However they are worded, all statements below give machine-learned estimates of the named method's results, not calculations or measurements. Some random noise has been added.

For a Hf–S defect pair (Hf<sub>i</sub>–S<sub>i</sub>) in rutile SnO<sub>2</sub>, surrogate HSE gives the E<sub>b</sub> (> 0 is attractive) for neutral pair from neutral constituents as 2.1 eV.
This section concerns WGe2 (MoSi2 type) on Si (111) with the tantalum interstitial at the interface (remark: an idealized interface), whose bulk-to-interface transfer energy (dopant energy at the best interface site minus that in the semiconductor) in surrogate r²SCAN is about -2.1 eV.
Note on Ta2B (relaxed from COD 1511330) on Si (001) with a single tantalum interstitial at the interface (remark: an idealized interface): minimum segregation energy (interface minus semiconductor interior, at the most favourable site) with surrogate r²SCAN is about -2.5 eV.
The surrogate r²SCAN work of separation (relaxed, with the impurity staying on whichever surface gives the lower energy) for a film of Ag (001) on PtCoO2 (01-12) with oxygen impurities at 3.5e14 cm⁻² at the interface (remark: not checked against measurements) is about 1.5 J/m².
Estimated interstitial detachment energy (cost of moving the added interstitial far from the cluster, all species neutral) for the complex formed when a single manganese interstitial joins a vacancy whose nearest neighbours include two S in diamond cubic Si (Fd-3m) (surrogate HSE): 1.90 eV.
